Predictions of a model fitted to DFT (not calculations)

ML-r2SCANh gives NaGeBO4 [I-4] a formation energy of -2.22 eV per atom.

ML-r2SCAN gives CaSc$_2$AlO [P1] a formation energy of -1.43 eV per atom.

ML-r2SCAN gives Sc$_{16}$ZnIn$_3$Re$_{20}$ [P4/mmm] a formation energy of -0.28 eV per atom.

ML-r2SCAN predicts that ScWOs [Imma] has a formation energy of -0.28 eV per atom.

ML-r2SCAN gives Sr$_2$Ru$_3$Ge$_2$ [Pmma] a formation energy of -0.35 eV per atom.

ML-r2SCAN gives Ni4Pd4Mg [I4/mmm] a formation energy of -0.11 eV per atom.

ML-HSE06 gives RbBiO$_3$ [P$\bar{3}$c1] a formation energy of -1.04 eV per atom.

ML-r2SCAN gives K$_9$Ba$_2$Na$_3$O$_4$ [Cm] a formation energy of -1.01 eV per atom.